Surrogate-model predictions

{"formula": "3C-carborundum", "sg": "F-43m", "case": "defect pair of the F interstitial and Zn incorporated on the C sublattice", "xc": "ML-estimated HSE06", "binding energy Eb for (Zn_C-F_i)⁺ formed from Zn_C⁰ + F_i⁺ (positive = bound) [eV]": 1.94}
{"formula": "c-indium sesquioxide", "case": "defect pair of Fe incorporated on the In sublattice and Al incorporated on the In sublattice", "xc": "ML-predicted HSE06", "binding energy Eb for Fermi level in the middle of the gap (positive = bound) [eV]": -0.01}
{"formula": "β-gallia", "sg": "C2/m", "case": "defect pair of Lu incorporated on the Ga sublattice and Ca incorporated on the Ga sublattice", "xc": "estimated HSE06", "binding energy Eb for (Ca_Ga-Lu_Ga)⁺ formed from Ca_Ga⁺ + Lu_Ga⁰ (positive = bound) [eV]": 0.18}
{"formula": "wurtzite gallium(III) nitride", "case": "defect pair of the Cl interstitial and C incorporated on the Ga sublattice", "xc": "ML-estimated HSE06", "binding energy Eb for neutral defects (positive = bound) [eV]": 3.02}
{"formula": "monoclinic hafnium dioxide", "case": "defect pair of Na incorporated on the Hf sublattice and Ba incorporated on the Hf sublattice", "xc": "estimated HSE06", "binding energy Eb for (Ba_Hf-Na_Hf)⁵⁻ formed from Ba_Hf²⁻ + Na_Hf³⁻ (positive = bound) [eV]": -0.73}
{"formula": "α-aluminium oxide", "case": "defect pair of Li incorporated on the Al sublattice and C incorporated on the Al sublattice", "xc": "estimated HSE06", "binding energy Eb for (C_Al-Li_Al)⁻ formed from C_Al⁺ + Li_Al²⁻ (positive = bound) [eV]": 1.63}
{"formula": "cubic gallium(III) arsenide", "case": "defect pair of the Na interstitial and Nb incorporated on the Ga sublattice", "xc": "estimated HSE06", "binding energy Eb for (Nb_Ga-Na_i)²⁺ formed from Nb_Ga⁺ + Na_i⁺ (positive = bound) [eV]": -0.19}
{"formula": "c-boron nitride", "case": "defect pair of Na incorporated on the B sublattice and Li incorporated on the B sublattice", "xc": "surrogate HSE06", "binding energy Eb for (Li_B-Na_B)²⁺ formed from Li_B⁺ + Na_B⁺ (positive = bound) [eV]": 2.42}
{"formula": "diamond-cubic germanium", "case": "defect pair of the Li interstitial and the Li interstitial", "xc": "ML-predicted HSE06", "binding energy Eb for neutral defects (positive = bound) [eV]": 0}
{"formula": "Si2N2O (disilicon dinitride oxide)", "sg": "Cmc21", "case": "defect pair of the Be interstitial and a vacancy on the O sublattice", "xc": "ML-HSE06", "binding energy Eb for (V_O-Be_i)⁰ formed from V_O⁰ + Be_i⁰ (positive = bound) [eV]": 1.74}
{"formula": "2H-aluminium nitride", "case": "defect pair of Ti incorporated on the Al sublattice and I incorporated on the N sublattice", "xc": "ML-HSE06", "binding energy Eb for (I_N-Ti_Al)⁻ formed from I_N⁰ + Ti_Al⁻ (positive = bound) [eV]": 1.21}
{"formula": "rocksalt magnesia", "case": "defect pair of C incorporated on the Mg sublattice and Be incorporated on the Mg sublattice", "xc": "surrogate HSE06", "binding energy Eb for Fermi level at the conduction band minimum (positive = bound) [eV]": 1.93}
{"formula": "zinc-blende CdTe", "sg": "F-43m", "case": "Ta on Cd's site next to interstitial N", "xc": "estimated HSE06", "binding energy Eb for neutral defects (positive = bound) [eV]": 1.64}
{"formula": "monoclinic ZrO2", "sg": "P21/c", "case": "In on Zr's site next to Ta on Zr's site", "xc": "ML-estimated HSE06", "binding energy Eb for (In_Zr-Ta_Zr)⁺ formed from In_Zr⁰ + Ta_Zr⁺ (positive = bound) [eV]": 0.09}
{"formula": "C (carbon)", "sg": "Fd-3m", "case": "defect pair of a S substitutional and an In substitutional", "xc": "ML-predicted HSE06", "binding energy Eb for (In_C-S_C)⁰ formed from In_C⁻ + S_C⁺ (positive = bound) [eV]": 1.4}
{"formula": "α-quartz silicon dioxide", "case": "defect pair of the Na interstitial and the K interstitial", "xc": "ML-predicted HSE06", "binding energy Eb for (K_i-Na_i)²⁺ formed from K_i⁺ + Na_i⁺ (positive = bound) [eV]": -0.96}